crystal	space group	method	hole mass [m₀]
Sr3P3Cl8F7	Pnma	ML-r2SCAN+rVV10	5.9
Ba3CoNb2O9 (barium cobalt niobate)	P-3m1	ML-r2SCAN+U+rVV10	4.6
Na5In2Cu5SO6	P21	ML-DFT (r2SCAN)	3.5
C20H16Cl2O4S2	P-1	ML-r2SCAN+rVV10	6.5
CaB5O8(OH)·H2O	P21/c	ML-r2SCAN+rVV10	11.0
Cs2KScSb2	Ibam	ML-r2SCAN+rVV10	1.00
Li2In2Fe3Hg3S10	P2/c	ML-DFT (r2SCAN)	6.5
NaGaO(SO4)	C2/c	ML-DFT (r2SCAN)	3.02
FrGdCdTe3	Cmcm	ML-r2SCAN+rVV10	0.56
BaPd2(CO3)2	P-3	ML-r2SCAN+rVV10	3.3
LiTlZnSe2	P3m1	ML-DFT (r2SCAN)	0.56
ScGeSbO6	P42nm	ML-DFT (r2SCAN)	1.60
NiGe2F6	C2/c	ML-r2SCAN+U+rVV10	4.8
Dy(BrO3)3	P-421m	ML-r2SCAN+rVV10	9.5
Cs3Na2SnP3	Cmce	ML-r2SCAN+rVV10	2.24
K3AgU3S8	R-3m	ML-r2SCAN+rVV10	5.4